Surrogate-model predictions

compound  system  method  stabilization energy of the pair in C_Hf(0) + Ca_Hf(0) → C_Hf–Ca_Hf(0) [eV]
monoclinic HfO2  Ca at a Hf site beside C substituting for Hf  ML-predicted HSE06  1.67